Estimates, from a fitted model

For each compound: ML-estimated enthalpy of formation ΔH_f [eV/atom]; ML-estimated highest optical mode frequency [cm⁻¹]; ML-estimated thermal conductivity [W/(m K)]
silver hexafluoroarsenate: -2.02, 700, 1.07
Nd0.8La0.2CoO2.985: -2.58, 676, 3.45
CaNa2: -0.01, 171, 81
Ga2Mn: -0.19, 264, 11.8
Ag2F10Ni2Pd: -1.72, 565, 1.47
CeLi5: 0.02, 341, 17.3
MnPd12: -0.10, 218, 44.0
potassium tetrabromomercurate [P2_1]: -1.41, 203, 0.486